{"formula": "a-FeWNi (atomic ratio Fe:W:Ni = 55:40:5)", "xc": "ML-r²SCAN", "remark": "a learned potential made the glass", "ρ [g/cm^3]": 13.33}
{"formula": "a-TaMo (atomic ratio Ta:Mo = 62:38)", "xc": "ML-r²SCAN", "remark": "a learned potential made the glass", "ρ [g/cm^3]": 14.18}
{"formula": "non-crystalline B–Si–Zn–P–O (18.7 at.% B, 11.6 at.% Si, 4.1 at.% Zn, 3 at.% P and 62.7 at.% O)", "xc": "ML-r²SCAN+rVV10", "remark": "a learned potential made the glass", "ρ [g/cm^3]": 2.31}
{"formula": "non-crystalline Sn–K–Hf–O (25.1 at.% Sn, 6.2 at.% K, 5.1 at.% Hf and 63.6 at.% O)", "xc": "ML-r²SCAN+rVV10", "remark": "a learned potential made the glass", "ρ [g/cm^3]": 6.38}
{"formula": "amorphous W53Ni28P19", "xc": "ML-r²SCAN", "remark": "a learned potential made the glass", "ρ [g/cm^3]": 14.52}
{"formula": "non-crystalline InSnSe (atomic ratio In:Sn:Se = 22:6:72)", "xc": "ML-r²SCAN+rVV10", "remark": "a learned potential made the glass", "ρ [g/cm^3]": 5.18}
{"formula": "non-crystalline AlAsTeSe (atomic ratio Al:As:Te:Se = 33:7:27:33)", "xc": "ML-r²SCAN+rVV10", "remark": "a learned potential made the glass", "ρ [g/cm^3]": 4.36}
{"formula": "amorphous Si84Mg16 oxynitride with 31% N", "xc": "ML-r²SCAN+rVV10", "remark": "a learned potential made the glass", "ρ [g/cm^3]": 2.66}